Predictions of a model fitted to DFT for materials that may not exist (not simulated directly)

Q: What does ML-r²SCAN+rVV10 give for triclinic SnCrF7 in P-1, No. 2?
A: The E_coh with spin-orbit coupling is 4.32 eV per atom.

Task: estimate the ML-r²SCAN result for orthorhombic CaLa2O(PO4)2 in Pnma, No. 62.
Answer: E_coh with spin-orbit coupling 6.35 eV per atom

Q: What does ML-r²SCAN give for tetragonal MnAl2AuN in P4/mmm, No. 123?
A: The E_coh with spin-orbit coupling is 4.44 eV per atom.

Task: estimate the ML-r²SCAN result for rhombohedral Sr2In4HgGe6Ir3Au3 in R3m, No. 160.
Answer: E_coh with spin-orbit coupling 3.78 eV per atom

Q: What does ML-r²SCAN give for rhombohedral Ba9Al2ZnAu2 in R3m, No. 160?
A: The E_coh with spin-orbit coupling is 2.71 eV per atom.

Q: What does ML-r²SCAN give for monoclinic La6In3Ge8Au in C2/m, No. 12?
A: The E_coh with spin-orbit coupling is 4.32 eV per atom.

Q: What does ML-r²SCAN give for rhombohedral MgCu3Si7 in R-3c, No. 167?
A: The E_coh with spin-orbit coupling is 4.07 eV per atom.

Task: estimate the ML-r²SCAN result for hexagonal La2PdZn3 in P6/mmm, No. 191.
Answer: E_coh with spin-orbit coupling 3.21 eV per atom

Q: What does ML-r²SCAN give for trigonal Ba4CuGe2Au26 in P3m1, No. 156?
A: The E_coh with spin-orbit coupling is 3.74 eV per atom.

Task: estimate the ML-r²SCAN result for trigonal Ba2TiTe2S2 in P3_2, No. 145.
Answer: E_coh with spin-orbit coupling 4.51 eV per atom

Task: estimate the ML-r²SCAN result for Nb4Sn2C in Pbam.
Answer: E_coh with spin-orbit coupling 5.96 eV per atom

Task: estimate the ML-r²SCAN+rVV10 result for Sr15Tl7Te7P7S2 in Cmcm.
Answer: E_coh with spin-orbit coupling 3.72 eV per atom

Task: estimate the ML-r²SCAN result for tetragonal MgAgAu6 in P4/mmm, No. 123.
Answer: E_coh with spin-orbit coupling 3.48 eV per atom

Q: What does ML-r²SCAN give for Co3S2 in Cmcm?
A: The E_coh with spin-orbit coupling is 4.20 eV per atom.

Task: estimate the ML-r²SCAN result for cubic PdCuAuIn in F-43m, No. 216.
Answer: E_coh with spin-orbit coupling 3.75 eV per atom

Q: What does ML-r²SCAN give for orthorhombic ordered Mg0.5Zn2.5Pt in Immm, No. 71?
A: The E_coh with spin-orbit coupling is 2.80 eV per atom.